Estimates from a network trained on simulations for known or invented materials (not simulated directly).

ML-r²SCAN gives a (210)-oriented orthorhombic Zr3TaC2N2 surface (Pnma) a work function of 2.79 eV.
an ML model of a dielectric-dependent hybrid + spin-orbit coupling gives the lanthanum indate/bismuth scandate heterojunction on BaZr0.75Sn0.25O3(001) (remark: this method failed a lab check) an electron barrier from the first layer into the second of -0.75 eV.